Estimates for ideal, clean interfaces

Compound & Functional & Remark & Work of separation W_sep [J/m^2] \\
\hline
cubic NaF(100)/hexagonal MgTe(10-10) interface & ML-estimated r2SCAN+rVV10 & - & 0.48 \\
tetragonal Ir3Si(110)/cubic CuAu3(110) interface & ML-estimated r2SCAN+rVV10 & - & 3.61 \\
orthorhombic PdGe(011)/cubic RbI(100) interface & ML-estimated r2SCAN+rVV10 & this method failed a lab check: work of separation & 0.35 \\
cubic ScB12(111)/tetragonal TiGa3(001) interface & ML-estimated r2SCAN+rVV10 & - & 4.69 \\
P-6m2 WC(11-20) on P42/mnm MoO2(101) & ML-estimated r2SCAN+rVV10 & - & 3.99 \\
Fm-3m ZrN(100) on F-43m TiCoSb(110) & ML-estimated r2SCAN+rVV10 & this method failed a lab check: work of separation & 1.94 \\
Pm-3m TmAu(111) on P41212 SiO2(101) & ML-estimated r2SCAN+rVV10 & this method failed a lab check: work of separation & 3.08 \\
Ce(111) on α-cristobalite-structured SiO2(001) & ML-estimated r2SCAN+rVV10 & this method failed a lab check: a work of adhesion's change between two substrates & 2.83 \\
tetragonal Gd2BiO2(101)/rhombohedral Sb2Te3(0001) interface & ML-estimated r2SCAN+rVV10 & this method failed a lab check: work of separation & 0.58 \\
monoclinic Ca3WO6(001)/tetragonal AlInAs2(112) [zincblende (110)] interface & ML-estimated r2SCAN+rVV10 & - & 1.19 \\
hexagonal Re(0001)/hexagonal Mg(10-11) interface & ML-estimated r2SCAN+rVV10 & - & 2.95 \\
tetragonal AgAlS2(110)/cubic CdF2(111) interface & ML-estimated r2SCAN+rVV10 & - & 0.97 \\
Cr(110) on TiC(110) & ML-estimated r2SCAN+rVV10 & this method has passed no lab check, and failed one on pairs that react & 4.75 \\
cubic ZnSe(110)/tetragonal CuAlSe2(101) interface & ML-estimated r2SCAN+rVV10 & - & 0.36 \\
cubic Mo(110)/tetragonal Nb5Ge3(211) interface & ML-estimated r2SCAN+rVV10 & - & 4.36 \\
tetragonal TaMoN(001)/monoclinic LuTaO4(010) interface & ML-estimated r2SCAN+rVV10 & this method failed a lab check: work of separation & 1.03 \\
Sr(001) on Mo2N(001) & ML-estimated r2SCAN+rVV10 & this method has passed no lab check, and failed one on pairs that react & 1.62 \\
tetragonal WSi2(110)/hexagonal Ti2AlC(0001) interface & ML-estimated r2SCAN+rVV10 & - & 4.93 \\
tetragonal RuO2(101)/cubic Nb(100) interface & ML-estimated r2SCAN+rVV10 & - & 4.9 \\
hexagonal Sr(0001)/cubic Pt(110) interface & ML-estimated r2SCAN+rVV10 & - & 3.84 \\
hexagonal CrSi2(10-10)/tetragonal Ca4P2O(001) interface & ML-estimated r2SCAN+rVV10 & - & 1.61 \\
cubic Ir2P(100)/trigonal CaZn2P2(10-11) interface & ML-estimated r2SCAN+rVV10 & this method failed a lab check: work of separation & 2.6 \\
TiSi2(010) [Cmcm]/cubic K3AuO(100) interface & ML-estimated r2SCAN+rVV10 & this method failed a lab check: work of separation & 1.03 \\
cubic FeCo(110)/orthorhombic Sr2Nb2O7(010) interface & ML-estimated r2SCAN+rVV10 & this method failed a lab check: work of separation & 1.06 \\